ScInS2 [R-3m] by ML-HSE06 → electronic permittivity 8.6
BaSrHfS4 [P-1] by ML-r2SCAN → electronic permittivity by r2SCAN 5.27
ZnCl2 [R-3m] by ML-r2SCAN+U+rVV10 and HSE06 → electronic permittivity 3.24
VFeMo2WO10 [P-1] by ML-HSE06 → electronic permittivity 7.44
CrPt2SbO8 [Cm] by ML-r2SCAN+U and PBEsol+U → electronic permittivity 8.1
Sr4BiPI2 [P2/m] by ML-r2SCAN and r2SCAN+rVV10 → electronic permittivity 5.81
Ba7Hf(BO3)6 [R-3] by ML-HSE06 → electronic permittivity 3.01
Ba2NbVO6 [Pm-3m] by ML-HSE06 → electronic permittivity 5.13